1. BaMg6Ga2Si2As3P (P-1), As vacancy: ML-r2SCAN with HSE06 band edges (remark: further charges may be stable) charge-state transition level (-/0) referenced to the VBM 0.99 eV
2. V2MgK2BaO8 (P-3), v_K: ML-DD-RSH-CAM (remark: further charges may be stable) charge-state transition level (-/0) referenced to the VBM 2.04 eV
3. NbO5As (P4/n), Cr_Nb: ML-r2SCAN with HSE06 band edges (remark: further charges may be stable) charge-state transition level (-/0) referenced to the VBM 2.71 eV
4. BP (P63mc), Si_P: ML-r2SCAN with HSE06 band edges (remark: further charges may be stable) charge-state transition level (-/0) referenced to the VBM 0.09 eV
5. InSiAgTeS3 (Cc), V_In: ML-HSE06 (remark: further charges may be stable) charge-state transition level (-/0) referenced to the VBM 0.67 eV
6. argyrodite Ag8GeS6, Al_Ge: ML-DD-RSH-CAM (remark: further charges may be stable) charge-state transition level (-/0) referenced to the VBM 0.10 eV
7. ScY3O6 (Cmc21), V_Y: ML-r2SCAN with HSE06 band edges (remark: further charges may be stable) charge-state transition level (-/0) referenced to the VBM 1.29 eV
8. BS (R-3m), H_i: ML-r2SCAN+rVV10 with HSE06 band edges (remark: further charges may be stable) charge-state transition level (-/0) referenced to the VBM 1.77 eV
9. MgSiN2 (P63/mmc), N_i: ML-DD-RSH-CAM (remark: further charges may be stable) charge-state transition level (-/0) referenced to the VBM 2.75 eV
10. BaSe2 (C2/c), H_Se: ML-HSE06 (remark: further charges may be stable) charge-state transition level (-/0) referenced to the VBM 1.05 eV
11. YSc2N3 (P-3m1), C on N's site: ML-HSE06 (remark: further charges may be stable) charge-state transition level (-/0) referenced to the VBM 0.44 eV
12. K2IrAgH6 (P-3m1), K vacancy: ML-r2SCAN+rVV10 with HSE06 band edges (remark: further charges may be stable) charge-state transition level (-/0) referenced to the VBM 1.34 eV
13. CuSrAs (P63/mmc), Cu_Sr: ML-HSE06 (remark: further charges may be stable) charge-state transition level (-/0) referenced to the VBM 0.00 eV
14. MgLi2O2 (Immm), Mg_i: ML-DD-RSH-CAM (remark: further charges may be stable) charge-state transition level (-/0) referenced to the VBM 7.76 eV
15. Ca4As2O (I4/mmm), Nd_Ca: ML-r2SCAN+rVV10 with HSE06 band edges (remark: further charges may be stable; 4f levels left out) charge-state transition level (-/0) referenced to the VBM 2.13 eV
16. Al2AsP (P-4m2), Ge on P's site: ML-DD-RSH-CAM (remark: further charges may be stable) charge-state transition level (-/0) referenced to the VBM 0.79 eV